Learned estimates of DFT results for materials that may not exist.

When the (101) surface of HfBeGa2 (P4/mmm) is calculated with ML-DFT-PBEsol, the E$_{vac}$ − E$_F$ is 4.2 eV. When the CaZrO$_3$/KNbO$_3$ heterojunction on PrScO$_3$(001) is calculated with an ML model of a dielectric-dependent hybrid + spin-orbit coupling (remark: this method failed a lab check), the conduction band offset of KNbO$_3$ with respect to CaZrO$_3$ is -2.7 eV. We ran ML-r2SCAN+rVV10 on the Fe (110)–single-layer BiOBr interface and found that its unrelaxed work of separation W$_{sep}$ is 0.6 J/m2. When KHgCl$_3$ (Cmc2$_1$) is calculated with ML-r2SCAN+rVV10, the electron effective mass m* is 0.5 mₑ.